# Output of a DFT surrogate for materials that may not exist

| crystal | symmetry | case | method | remark | result |
|---|---|---|---|---|---|
| Ag2 Ge2 Sr1 | I4/mmm, No. 139 | - | ML-r²SCAN | without LO-TO splitting | highest-frequency Γ mode without LO–TO splitting 222 cm-1 |
| Ca1 Ga2 Ge1 | Pnma, No. 62 | - | ML-HSE | - | predicted band gap Eg 0.00 eV |
| As4 S5 Se5 Sr4 | P21/c, No. 14 | - | ML-r2SCAN+rVV10 | - | incompressibility 34.9 GPa |
| RbCe12Hf6C8B7Cl6 | P31m | - | ML-r²SCAN | - | G 43.8 GPa |
| Co1 La4 O8 | Cmmm, No. 65 | migration of the oxygen vacancy, ion charge: -2, path: the easiest | ML-r2SCAN on a learned potential's paths | - | diffusion energy barrier 0.75 eV |
| F-43m LiZnP(110) on Fm-3m AgCl(100), fit 2 | - | - | ML-r2SCAN+rVV10 with HSE06 band edges | - | barrier height for holes going from LiZnP to AgCl 1.61 eV |
| Sr2NiAs | Fm-3m | - | ML-r2SCAN+rVV10 | without LO-TO splitting | highest-frequency Γ mode without LO–TO splitting 178 cm-1 |
| Co1 Mn2 O4 Si1 | Cm, No. 8 | calculated at 300 K | ML-r2SCAN+U | - | lattice thermal conductivity κ_pure of isotopically pure material 3.3 W/m-K |
| Ba2 Ca7 O18 Re1 W2 | Pm, No. 6 | - | ML-r²SCAN | - | predicted band gap Eg 0.31 eV |
| gallium(III) molybdate | Pbcn, No. 60 | - | ML-r2SCAN+U+rVV10 | - | low-frequency dielectric constant 7.3 |
| tin in ruthenium at 850 K | - | - | ML-r²SCAN | - | segregation free energy at grain boundaries (ΔF_seg) -0.68 eV |
| Ba1 Ge7 N10 | Pc, No. 7 | - | ML-r²SCAN | - | low-frequency dielectric constant 15.4 |